Values estimated by a neural network:

ML-HSE06 + spin-orbit coupling run on interface of Ga0.5625Al0.4375N with Zn0.9375Cd0.0625O on a (10−10) GaN substrate (remark: this method failed a lab check) finished: valence band lineup (Al0.4375Ga0.5625N measured from Cd0.0625Zn0.9375O) = -0.36 eV